Properties predicted by machine learning (not simulated directly):

Crystal & Symmetry & Theory & Compression modulus [GPa] \\
\hline
Hf2P4PdPtRh5 & R-3m, rhombohedral & ML-DFT-r2SCAN & 211 \\